Estimates for ideal, clean interfaces

{"compound": "HfB12 (111) deposited on Mg (10-10)", "method": "ML-r2SCAN+rVV10", "work of interfacial separation [J/m²]": 3.9}
{"compound": "IrO2 (101) deposited on Ta3AlC2 (0001)", "method": "ML-r2SCAN+rVV10", "work of interfacial separation [J/m²]": 5.66}
{"compound": "Pa (101) deposited on Ir (110)", "method": "ML-r2SCAN+rVV10", "work of interfacial separation [J/m²]": 6.73}
{"compound": "YbIn (110) deposited on Sn (100)", "method": "ML-r2SCAN+rVV10", "work of interfacial separation [J/m²]": 1.49}
{"compound": "F-43m GaN(110) on R-3m Bi2Te3(0001)", "method": "ML-r2SCAN+rVV10", "work of interfacial separation [J/m²]": 0.35}
{"compound": "I-4 InPS4(100) on P212121 BaGeO3(001)", "method": "ML-r2SCAN+rVV10", "work of interfacial separation [J/m²]": 0.31}
{"compound": "Ta2C (01-11) deposited on ThTe (110)", "method": "ML-r2SCAN+rVV10", "work of interfacial separation [J/m²]": 2.24}
{"compound": "Na2PtO2 (001) deposited on Li2Te (110)", "method": "ML-r2SCAN+rVV10", "work of interfacial separation [J/m²]": 0.95}
{"compound": "Rh (001) on LaInO3 (010) (orthorhombic perovskite type)", "method": "ML-r2SCAN+rVV10", "remark": "this method failed a lab check: a work of adhesion's change between two substrates", "work of separation (WoS) [J/m²]": 2.41}
{"compound": "YPt3 (110) deposited on Pd (100)", "method": "ML-r2SCAN+rVV10", "work of interfacial separation [J/m²]": 3.88}
{"compound": "Cr3C (001) deposited on MgGeN2 (100)", "method": "ML-r2SCAN+rVV10", "remark": "this method failed a lab check: work of separation", "work of interfacial separation [J/m²]": 3.72}
{"compound": "Ag (100) deposited on NiSb (10-11)", "method": "ML-r2SCAN+rVV10", "work of interfacial separation [J/m²]": 2.24}
{"compound": "RuAl (110) on Nb-terminated NbB2 (0001) (aluminium diboride type)", "method": "ML-r2SCAN+rVV10", "remark": "this method has passed no lab check, and failed one on pairs that react", "work of separation (WoS) [J/m²]": 5.2}
{"compound": "HgIn (01-12) deposited on TiC (100)", "method": "ML-r2SCAN+rVV10", "work of interfacial separation [J/m²]": 1.42}
{"compound": "P63/mmc Re(10-10) on R-3m KPrTe2(10-14)", "method": "ML-r2SCAN+rVV10", "remark": "this method failed a lab check: work of separation", "work of interfacial separation [J/m²]": 1.65}
{"compound": "β-Co (100) deposited on PbBr2 (101)", "method": "ML-r2SCAN+rVV10", "remark": "this method failed a lab check: work of separation", "work of interfacial separation [J/m²]": 0.99}